Surrogate-model predictions

1. titanium (0001) (P6₃/mmc)/beryllium (0001) (P6₃/mmc): estimated r2SCAN+rVV10 work of separation W_sep 4.09 J m-2
2. copper disulfide (100) (Pa-3)/zirconium oxysulfide (100) (P2₁3): estimated r2SCAN+rVV10 (remark: this method failed a lab check: work of separation) work of separation W_sep 1.11 J m-2